Machine-learning estimates, not calculations

Task: estimate the estimated r2SCAN+rVV10 result for orthorhombic Bi<sub>2</sub>GeO<sub>5</sub>(110)/TiO<sub>2</sub>(112) [I4<sub>1</sub>/amd].
Answer: work of separation 0.4 J/m²

Q: What does estimated r2SCAN+rVV10 give for hexagonal Ni<sub>3</sub>N(10-11)/hexagonal SrAs(10-10) (remark: this method failed a lab check: work of separation)?
A: The work of separation is 2.4 J/m².